{"formula": "copper tungsten sulfide (Cu₂WS₄)", "sg": "I-42m, no. 121", "case": "W-site Nb (Nb_{W}), in the growth that favours it most", "xc": "ML-r²SCAN+rVV10 with HSE06 band edges", "remark": "further charges may be stable", "defect formation energy at the valence band maximum (q = -1) [eV]": 1.49}
{"formula": "lanthanum diphosphide (LaP₂)", "sg": "P2₁/c, no. 14", "case": "P-site O (O_{P}), in the growth that favours it most", "xc": "ML-r²SCAN+rVV10 with HSE06 band edges", "remark": "further charges may be stable", "defect formation energy at the valence band maximum (q = -1) [eV]": 2.21}
{"formula": "La₄Si₂O₇Se₃", "sg": "I4₁/amd, no. 141", "case": "O-site N (N_{O}), in the growth that favours it most", "xc": "ML-r²SCAN with HSE06 band edges", "remark": "further charges may be stable", "defect formation energy at the valence band maximum (q = -1) [eV]": 1.86}
{"formula": "CuNdS₂", "sg": "P2₁/c, no. 14", "case": "Nd-site Mg (Mg_{Nd}), in the growth that favours it most", "xc": "ML-r²SCAN with HSE06 band edges", "remark": "further charges may be stable", "defect formation energy at the valence band maximum (q = -1) [eV]": 1.76}
{"formula": "AlAgS2", "sg": "P212121", "case": "Ag vacancy, in the growth that favours it most", "xc": "ML-r²SCAN with HSE06 band edges", "remark": "further charges may be stable", "defect formation energy at the valence band maximum (q = -1) [eV]": 1.32}
{"formula": "TiLi₃NaO₄", "sg": "I4₁/a, no. 88", "case": "H interstitial (Hᵢ), in the growth that favours it most", "xc": "ML-r²SCAN with HSE06 band edges", "remark": "further charges may be stable", "defect formation energy at the valence band maximum (q = -1) [eV]": 6.33}
{"formula": "elemental selenium (Se)", "sg": "P3₁21, no. 152", "case": "substitutional P (P_{Se}), in the growth that favours it most", "xc": "ML-r²SCAN+rVV10 with HSE06 band edges", "remark": "further charges may be stable", "defect formation energy at the valence band maximum (q = -1) [eV]": 1.52}
{"formula": "BaY2Ge2ClO7F", "sg": "P-1", "case": "N on Ge's site, in the growth that favours it most", "xc": "ML-r²SCAN with HSE06 band edges", "remark": "further charges may be stable", "defect formation energy at the valence band maximum (q = -1) [eV]": 8.28}
{"formula": "AlHg₂AgSe₄", "sg": "I-42m, no. 121", "case": "Hg monovacancy (V_{Hg}), in the growth that favours it most", "xc": "ML-r²SCAN with HSE06 band edges", "remark": "further charges may be stable", "defect formation energy at the valence band maximum (q = -1) [eV]": 1.85}
{"formula": "orthorhombic silver indium disulfide", "case": "Ag monovacancy (V_{Ag}), in the growth that favours it most", "xc": "ML-r²SCAN with HSE06 band edges", "remark": "further charges may be stable", "defect formation energy at the valence band maximum (q = -1) [eV]": 1.39}
{"formula": "SnAlCuSe₄", "sg": "I-4, no. 82", "case": "Cu-site Mn (Mn_{Cu}), in the growth that favours it most", "xc": "ML-r²SCAN+rVV10 with HSE06 band edges", "remark": "further charges may be stable", "defect formation energy at the valence band maximum (q = -1) [eV]": 2.83}
{"formula": "ekanite (ThCa₂Si₈O₂₀)", "case": "Th-site Tm (Tm_{Th}), in the growth that favours it most", "xc": "ML-r²SCAN with HSE06 band edges", "remark": "further charges may be stable", "defect formation energy at the valence band maximum (q = -1) [eV]": 3.99}
{"formula": "HfBa₂O₄", "sg": "I4/mmm, no. 139", "case": "Ba-site K (K_{Ba}), in the growth that favours it most", "xc": "ML-r²SCAN with HSE06 band edges", "remark": "further charges may be stable", "defect formation energy at the valence band maximum (q = -1) [eV]": 1.81}
{"formula": "Ag₃Y₃Sb₄", "sg": "I-43d, no. 220", "case": "Ag-site Ca (Ca_{Ag}), in the growth that favours it most", "xc": "ML-r²SCAN with HSE06 band edges", "remark": "further charges may be stable", "defect formation energy at the valence band maximum (q = -1) [eV]": 4.61}
{"formula": "HgP₂", "sg": "Pna2₁, no. 33", "case": "P-site C (C_{P}), in the growth that favours it most", "xc": "ML-r²SCAN with HSE06 band edges", "remark": "further charges may be stable", "defect formation energy at the valence band maximum (q = -1) [eV]": 3.17}
{"formula": "Rb₂Te₃", "sg": "Pnma, no. 62", "case": "Te-site Cl (Cl_{Te}), in the growth that favours it most", "xc": "ML-r²SCAN+rVV10 with HSE06 band edges", "remark": "further charges may be stable", "defect formation energy at the valence band maximum (q = -1) [eV]": 1.59}
{"formula": "MgCu₂SiSe₂S₂", "sg": "Fmm2, no. 42", "case": "H interstitial (Hᵢ), in the growth that favours it most", "xc": "ML-r²SCAN with HSE06 band edges", "remark": "further charges may be stable", "defect formation energy at the valence band maximum (q = -1) [eV]": 3.02}
{"formula": "iron ditelluride (FeTe₂)", "sg": "Pnnm, no. 58", "case": "Te-site Sb (Sb_{Te}), in the growth that favours it most", "xc": "ML-r²SCAN with HSE06 band edges", "remark": "further charges may be stable", "defect formation energy at the valence band maximum (q = -1) [eV]": 0.95}
{"formula": "GeSe₂", "sg": "I4̄2d, no. 122", "case": "substitutional Er impurity at the Ge site, at the allowed chemical potentials that minimize its formation energy", "xc": "ML-r²SCAN+rVV10 with HSE06 band edges", "remark": "further charges may be stable", "defect formation energy at the valence band maximum (q = -1) [eV]": 2.64}
{"formula": "Sn₂OSeN₂", "sg": "Pccn, no. 56", "case": "H interstitial (Hᵢ), in the growth that favours it most", "xc": "ML-r²SCAN with HSE06 band edges", "remark": "further charges may be stable", "defect formation energy at the valence band maximum (q = -1) [eV]": 2.61}
{"formula": "Ge₃Si₁₃", "sg": "P1, no. 1", "case": "H interstitial (Hᵢ), in the growth that favours it most", "xc": "ML-r²SCAN with HSE06 band edges", "remark": "further charges may be stable", "defect formation energy at the valence band maximum (q = -1) [eV]": 2.99}
{"formula": "Ba2InGaO5", "sg": "Imma", "case": "Sb on O's site, in the growth that favours it most", "xc": "ML-r²SCAN with HSE06 band edges", "remark": "further charges may be stable", "defect formation energy at the valence band maximum (q = -1) [eV]": 5.99}
{"formula": "HfLiKTe₃", "sg": "P2₁/m, no. 11", "case": "Li monovacancy (V_{Li}), in the growth that favours it most", "xc": "ML-r²SCAN+rVV10 with HSE06 band edges", "remark": "further charges may be stable", "defect formation energy at the valence band maximum (q = -1) [eV]": 0.79}
{"formula": "Sc₂BaSi₃O₁₀", "sg": "P2₁/m, no. 11", "case": "Sc-site Mg (Mg_{Sc}), in the growth that favours it most", "xc": "ML-r²SCAN with HSE06 band edges", "remark": "further charges may be stable", "defect formation energy at the valence band maximum (q = -1) [eV]": 3.04}
{"formula": "Ga₂SbP", "sg": "I-42d, no. 122", "case": "P-site N (N_{P}), in the growth that favours it most", "xc": "ML-r²SCAN+rVV10 with HSE06 band edges", "remark": "further charges may be stable", "defect formation energy at the valence band maximum (q = -1) [eV]": 3.11}
{"formula": "CdAlSbTe", "sg": "R3m", "case": "W on Sb's site, in the growth that favours it most", "xc": "ML-r²SCAN+rVV10 with HSE06 band edges", "remark": "further charges may be stable", "defect formation energy at the valence band maximum (q = -1) [eV]": 3.92}
{"formula": "SrSc₂Se₄O₁₂", "sg": "P-1, no. 2", "case": "O-site Cl (Cl_{O}), in the growth that favours it most", "xc": "ML-r²SCAN with HSE06 band edges", "remark": "further charges may be stable", "defect formation energy at the valence band maximum (q = -1) [eV]": 5.09}
{"formula": "CaB₂C₂", "sg": "I4/mcm, no. 140", "case": "Ca-site Na (Na_{Ca}), in the growth that favours it most", "xc": "ML-r²SCAN with HSE06 band edges", "remark": "further charges may be stable", "defect formation energy at the valence band maximum (q = -1) [eV]": 1.91}
{"formula": "ScGaO3", "sg": "Pnma", "case": "Mg on Sc's site, in the growth that favours it most", "xc": "ML-r²SCAN with HSE06 band edges", "remark": "further charges may be stable", "defect formation energy at the valence band maximum (q = -1) [eV]": 2.88}
{"formula": "MgAl2C2", "sg": "P-3m1", "case": "interstitial H, in the growth that favours it most", "xc": "ML-r²SCAN with HSE06 band edges", "remark": "further charges may be stable", "defect formation energy at the valence band maximum (q = -1) [eV]": 3.80}
{"formula": "CrMg₅Se₆", "sg": "C2/m, no. 12", "case": "Se-on-Mg antisite defect (Se_{Mg}), in the growth that favours it most", "xc": "ML-r²SCAN+rVV10 with HSE06 band edges", "remark": "further charges may be stable", "defect formation energy at the valence band maximum (q = -1) [eV]": 2.83}
{"formula": "Cu2CdSiTe4", "sg": "I-42m", "case": "Na on Cd's site, in the growth that favours it most", "xc": "ML-r²SCAN+rVV10 with HSE06 band edges", "remark": "further charges may be stable", "defect formation energy at the valence band maximum (q = -1) [eV]": 0.90}